SrWON2 (Cc), (010) surface; ML-r²SCAN; E_vac − E_VBM 5.1 eV
VSiF6 (R-3), (11-20) surface; ML-r2SCAN+U; E_vac − E_VBM 5.6 eV
hexagonal InS (P63/mmc, no. 194), (0001) face; ML-r²SCAN; E_vac − E_VBM 6.4 eV
Be3Al2N4 (P212121), (011) surface; ML-r²SCAN; E_vac − E_VBM 5.2 eV